Estimates from a network trained on simulations for materials that may not exist (not simulated directly)

Ti3AlC2(0001) (P6_3/mmc)/ZnO(0001)B (P6_3mc) stack, fit 2; ML-r²SCAN+rVV10 (remark: this method failed a lab check); interface separation energy: 4.51 J/m²
As3Ni6O16Sb (R3m), neutral V_{O} center, O-rich; ML-r²SCAN; formation energy E_f: 2.11 eV
La3BiO3 (C2/m); ML-r²SCAN; low-frequency dielectric constant: 28.4
RbF(100) (Fm-3m)/CuCl(110) (F-43m) stack; ML-r²SCAN+rVV10 (remark: this method failed a lab check); interface separation energy: 0.23 J/m²
amorphous As0.06Sb0.79Te0.15; ML-r²SCAN+rVV10 (remark: a learned potential made the glass); material density: 6.06 g/cm^3
O3PdSe (C2/m), F_{O} center; ML-HSE (remark: further charges may be stable); (0/+1) CTL above the VBM: 1.26 eV
CaSb2O6(11-20) (P-31m)/SrCaSi(101) (Pnma) stack; ML-r²SCAN+rVV10 (remark: this method failed a lab check); interface separation energy: 3.02 J/m²
La8Ni2Pt (C2/m); ML-r²SCAN; formation energy: -0.32 eV/atom
CrMg3Pd5Ti3 (Pm); ML-r²SCAN; predicted band gap: 0.00 eV
Cs2KNp2S7 (I4/mmm), As on S's site, in the growth that favours it most; ML-r²SCAN+rVV10 with HSE06 band edges (remark: further charges may be stable); midgap formation energy: 1.34 eV
Nb5Au3 (I4/mcm), (411) surface; ML-r²SCAN; work function φ: 4.17 eV
CuFeGa6 (C2/m); ML-r²SCAN; formation energy: -0.03 eV/atom
C6PrSi (P6/mmm); ML-r²SCAN; bulk elastic modulus: 140 GPa
Ba2N3Nb(001) surface (C2/c), from the bulk band edges; ML-r²SCAN; VBM depth below vacuum: 4.05 eV
amorphous AlSiCaOxNy (Al:Si:Ca = 38:36:26, O:N = 69:31); ML-r²SCAN+rVV10 (remark: a learned potential made the glass); E_form: -2.58 eV/atom
Bi2O2Se (R-3m), 300 K; ML-r²SCAN+rVV10; kL (no isotope scattering): 2.26 W/mK
Zn5O4 (I-4); ML-r²SCAN; predicted band gap: 0.00 eV
Al2Cr3O12 (R-3); ML-HSE; predicted band gap: 3.64 eV
ZnAl2O4(001)–Cu3Au(111) interface; ML-r²SCAN+rVV10 with HSE06 band edges; electron injection barrier: 2.74 eV
GaSb (P6_3mc), As_{Sb} center, Δμ at the growth limit of lowest defect ΔHf; ML-r²SCAN+rVV10 with HSE06 band edges (remark: further charges may be stable); midgap formation energy: 0.06 eV
CeInMg (P-62m), neutral V_{In} center, In-rich; ML-r²SCAN; formation energy E_f: 2.41 eV
Sb3Se6Sm(001) surface (P2_1/m); ML-r²SCAN+rVV10 (remark: 4f levels left out); VBM depth below vacuum: 5.57 eV
BeMg2Se3 (P6_3/mcm); ML-GW (G0W0 from r²SCAN); predicted band gap: 3.90 eV
Co5Cu (P-62m); ML-r²SCAN; formation energy: 0.09 eV/atom
LaSc3P4Se16 (P-421m); ML-HSE; predicted band gap: 2.15 eV
Ba2Ge2MgO7 (P-1), V_{O} center; ML-DD-RSH-CAM (remark: further charges may be stable); (0/+1) CTL above the VBM: 3.79 eV
amorphous Ge0.22Te0.34S0.44; ML-r²SCAN (remark: a learned potential made the glass); εs: 12.0
BaCuLaSe3 (Pnma); ML-r²SCAN; ε∞ (r2SCAN): 6.70
MnNiZn6 (Pnma); ML-r²SCAN; plasma energy: 4.29 eV
MnPd4Si (C2/m); ML-r²SCAN; formation energy: -0.50 eV/atom
Si (I4_1/amd), dilute W dopant; ML-r²SCAN; solution enthalpy referenced to the pure solute element: 1.57 eV
AuKSe2Zn (Cmme); ML-r²SCAN+rVV10; formation energy: -0.81 eV/atom